| formula | symmetry | functional | percentage of solar radiation absorbed by an opaque slab [%] |
|---|---|---|---|
| La4 Ru1 Zn3 | P4/mmm | ML-r²SCAN | 38.7 |
| Co2 Ga2 Sc1 | I4/mmm | ML-r²SCAN | 43.0 |